Predictions of a model fitted to DFT for possibly hypothetical materials.

Compound	Space group	Theory	Remark	Result
Os4ZnGa6P (001)	P2, no. 3	ML-r2SCAN	-	γ_surf 1.83 J/m²
Pb3Ba on amorphous HfO2	-	ML-r2SCAN	a learned potential made the glass; this method failed a lab check	effective work function of the metal on the dielectric 3.41 eV
amorphous Y46Ti37La17 oxide	-	ML-r2SCAN+rVV10	a learned potential made the glass	formation energy per atom -3.69 eV/atom
KGaPtSiAs (001)	Imm2, no. 44	ML-RPBE	-	H adsorption energy (RPBE) 0.33 eV
BaCaCuO3	C2/m, no. 12	ML-r2SCAN+U	-	elastic shear modulus 53 GPa
Hf5Ge3 on GaN(10-10)	-	ML-r2SCAN	-	interface energy per unit area 0.57 J/m²
Ba7Yb2Si2Bi2Pt5	F-43m	ML-r2SCAN+rVV10	-	plasma energy 1.27 eV
AuBr(001)/BaO2H2(001) interface	-	ML-r2SCAN+rVV10 with HSE06 band edges	-	valence band offset (film relative to the substrate) 0.47 eV